Estimates from a network trained on simulations for real and hypothetical materials (not calculations).

With ML-r2SCAN with HSE06 band edges, we obtain for Mg on La's site in LaSmSiO5 (P212121) (remark: further charges may be stable; 4f levels left out) an E(−/0) - E_VBM of 1.39 eV.
Calculations on monoclinic H26C25N10O11 (C2) with ML-r2SCAN+rVV10 yield a hole effective mass of 12.3 mₑ.
Calculations on P4/mbm YB4(001) on Pnma Ca2GeO4(100) with ML-r2SCAN+rVV10 (remark: this method failed a lab check) yield a work of separation W_sep of 1.97 J/m².
With ML-HSE06 + spin-orbit coupling, we obtain for HgCdSe (Hg fraction 0.5625)/In0.625Ga0.375As0.8125Sb0.1875, (001) orientation, at the in-plane lattice constant of ZnSe0.25Te0.75 (remark: this method failed a lab check) a valence band discontinuity ΔE_v (positive if higher in Hg0.5625Cd0.4375Se) of -0.50 eV.
With an ML model of the study of a defect (r2SCAN, against HSE06's band edges), we obtain for Ir_i in orthorhombic MgAl2O4 (magnesium aluminate) (Pnma) (remark: further charges may be stable) an E_form (mid-gap Fermi level, growth conditions favoring the defect) of 8.15 eV.
Calculations on C_Sb in cubic YPtSb (yttrium platinum antimonide) (F-43m) with ML-HSE (remark: further charges may be stable) yield an E(−/0) - E_VBM of 0.00 eV.
Calculations on Sb on N's site in Cd2SbN3 (Cmc21) with ML-HSE (remark: further charges may be stable) yield an E(0/+) - E_VBM of 0.79 eV.
Calculations on titanite-type CaAlTaO5 with ML-r²SCAN yield a hole effective mass of 2.67 mₑ.